Predictions of a model fitted to DFT for materials that may not exist (not first-principles results).

Q: What does ML-r²SCAN+D4 give for Co17Se20 [No. 69]?
A: The bulk modulus is 73 GPa.

Q: What does ML-r2SCAN give for Y4Ga5Ge2 [No. 8]?
A: The bulk modulus is 78 GPa.

Task: estimate the ML-r2SCAN result for TiMn [R-3m].
Answer: bulk modulus 88 GPa

Q: What does ML-r2SCAN give for Gd3TlO [No. 221]?
A: The bulk modulus is 81 GPa.

Task: estimate the ML-r2SCAN result for La3HfN4 [No. 15].
Answer: bulk modulus 147 GPa

Task: estimate the ML-r2SCAN result for Ba2InGa [P4/mmm].
Answer: bulk modulus 25.7 GPa

Q: What does ML-r2SCAN give for Ta2MoNb [No. 123]?
A: The bulk modulus is 212 GPa.

Task: estimate the ML-r2SCAN result for Sr15V7ZnO23 [P-31m].
Answer: bulk modulus 112 GPa

Task: estimate the ML-r2SCAN result for Lu2V3Si [No. 194].
Answer: bulk modulus 87 GPa

Task: estimate the ML-r2SCAN result for Ba4In7FeCu2Te4 [No. 42].
Answer: bulk modulus 39.7 GPa

Task: estimate the ML-r2SCAN result for Na8HfZr6O18 [No. 166].
Answer: bulk modulus 97 GPa

Q: What does ML-r2SCAN give for Ag2HfS3 [No. 12]?
A: The bulk modulus is 57 GPa.